Learned estimates of DFT results (not calculations)

Calculations on SiY2Zn2 [C2/m] with ML-r²SCAN yield a shear modulus of 51 GPa.
Calculations on Al on Zn's site in Zn3BeO4 [Pmn21] (in the growth that favours it most) with ML-r2SCAN with HSE06 band edges (remark: further charges may be stable) yield a formation energy with Fermi level in mid gap of -0.8 eV.
Calculations on Li3O4Rb [C2/m] with ML-PBEsol+U yield an electronic permittivity of 2.8.
Calculations on Ga as a dilute alloying solute in fcc Pt with ML-r²SCAN yield a heat of solution from its element of -1.8 eV.
With ML-r²SCAN, we obtain for Ag2BaY [P4/mmm] a shear modulus of 17 GPa.
Calculations on a single Li ↔ Ge site swap in GeLi3NaO4 [I41/a] (charge: 0) with ML-r²SCAN yield an energy to exchange two nearby atoms of 2.5 eV.
With ML-r2SCAN+rVV10 with HSE06 band edges, we obtain for IrSi(101) on CsHgF3(100) (remark: this method failed a lab check) an electron barrier of 0.1 eV.
With ML-HSE06, we obtain for a (001) slab of Se4SrY2 [Pnma] (from the bulk band edges) an ionization energy of 6.0 eV.
Calculations on SrGeO3/KTa0.5Sb0.5O3 on BaHf0.75Ti0.25O3(001) with an ML model of a dielectric-dependent hybrid+SOC (remark: this method failed a lab check) yield an electron barrier from the first layer into the second of 1.9 eV.
Calculations on In0.5625Ga0.4375As0.1875P0.75Sb0.0625/Zn0.375Mg0.625S on GaAs(001) with ML-HSE06+SOC (remark: this method failed a lab check) yield a hole barrier from the first layer into the second of 2.0 eV.
Calculations on Mg on Al's site in Al3GaSiP5 [C2/m] with an ML model of the study of a defect (r2SCAN+rVV10, against HSE06's band edges) (remark: further charges may be stable) yield a defect's formation energy in mid-gap, under the growth that favours it of 0.8 eV.
Calculations on Na2O7P2 [Pm] with ML-r²SCAN yield an estimated band gap of 4.6 eV.
Calculations on Nb3O26Ti6Zn10 [I4mm] with ML-HSE06 yield an estimated band gap of 0.8 eV.
Calculations on F6Na2O4SY2 [P-1] with ML-r²SCAN (remark: without LO-TO splitting) yield a highest zone-center phonon frequency of 1146 cm-1.
Calculations on C3Sn2Ti5 [R-3m] with ML-r²SCAN yield a formation energy of -0.9 eV/atom.
With ML-r2SCAN with HSE06 band edges, we obtain for Ni on Ag's site in AgAlP2Se6 [C2] (remark: further charges may be stable) a transition level above valence band (+1/0) of 0.7 eV.